Estimates, from a fitted model

Columns: ML-estimated isotropic shear modulus [GPa]; ML-estimated bulk modulus [GPa]; ML-estimated formation enthalpy [eV/atom]; ML-estimated linear thermal expansion coefficient [ppm/°C]; ML-estimated melting point [K]
Mn0.3Mg2.7Sb1.4925Bi0.4975Te0.01 is 19.3 42 -0.42 16.9 1100
indium dihydride (InH2) is 10.1 16 0.23 25.8 360
TiW2 is 101 240 -0.02 5.5 2800
Ga3Sb is 27.7 49 -0.07 14.8 500
Sc2Mn0.5Al1.5Ge is 64 100 -0.71 12.9 1700
CeP5 is 30.9 50 -0.68 10.8 1300
TaRe2 is 116 330 -0.16 6.0 3100
VHfCdSb is 46.1 100 -0.35 11.6 1600